compound & symmetry & system & theory & remark & result \\
\hline
AuGeTe & Pca2$_1$ & (010)-oriented surface & ML-DFT (r2SCAN) & - & work function 4.84 eV \\
CuF$_6$Y & R$\bar{3}$ & - & ML-DFT (r2SCAN) & - & mean electron effective mass 23.2 m_e \\
Hf2Ni2C3 & R-3m & - & ML-DFT (r2SCAN) & - & plasma energy in r2SCAN 3.62 eV \\
Si0.21875Ge0.78125/Si0.15625Ge0.84375 on Si(001) & - & - & ML-HSE06 + spin-orbit coupling & this method failed a lab check & electron barrier from the first layer into the second 0.03 eV \\
Fm-3m TiN(100) on Ia-3 Mg3P2(100) & - & - & ML-r2SCAN+rVV10 with HSE06 band edges & this method failed a lab check & electron barrier 0.57 eV \\
MnTa$_{24}$W$_7$ & Fmmm & - & ML-DFT (r2SCAN) & - & shear modulus 75 GPa \\
C12H16Cl4N2Pd & C2/m & - & ML-r2SCAN+rVV10 & - & formation energy -0.23 eV/atom \\
CuZn(110) on TiSi-ended Ti5Si3(0001) (Mn5Si3 structure) & - & - & ML-r2SCAN+rVV10 & this method failed a lab check & work of separation 2.91 J/m² \\